Output of a DFT surrogate for materials that may not exist:

ML-r2SCAN+rVV10 run on Ru(0001) on top of Mo2C(101) (remark: this method failed a lab check) finished: work of separation (WoS) = 4.55 J m-2
ML-HSE06 run on orthorhombic Pb6CdMoO10(011) surface in C2221, No. 20, from the bulk band edges finished: ionization potential (IP) = 5.80 eV